ML-r2SCANh predicts that MgHgTi2O6 (Cmcm) has an ε∞ of 4.71.
ML-r²SCAN predicts that KMgAs (P4/nmm) has an ε∞ of 5.86.